Machine-learning estimates, not calculations

cubic CuS<sub>2</sub> (110) on a cubic ZnGa<sub>2</sub>O<sub>4</sub> (110) substrate; estimated r²SCAN+rVV10 (remark: this method failed a lab check: work of separation); work of separation: 1.15 J/m2
P42/mnm IrO2(101) on P42/mnm RuO2(100); estimated r²SCAN+rVV10; work of separation: 3.18 J/m2
cubic Cu<sub>3</sub>TaS<sub>4</sub> (100) on a tetragonal SrZnF<sub>4</sub> (001) substrate; estimated r²SCAN+rVV10; work of separation: 0.67 J/m2
cubic AuZn (110) on a tetragonal HgCdTe<sub>2</sub> (001) [zincblende (100)] substrate; estimated r²SCAN+rVV10 (remark: this method failed a lab check: work of separation); work of separation: 0.68 J/m2